A fitted model's guesses.

Calculations on a Pu3YNa4S8(10-17) slab in R-3m with ML-DFT (r2SCAN) yield an ionization energy of 3.7 eV.